Machine-learning estimates for known or invented materials

| compound | method | remark | threshold-voltage change (ΔV_TH) [V] |
|---|---|---|---|
| amorphous SiO2/HfO2 with a mixed-oxide dipole layer (75% U, 25% Sn) | ML-r²SCAN | a learned potential made the glass; this method failed a lab check; the HfO2 is largely crystalline | -0.19 |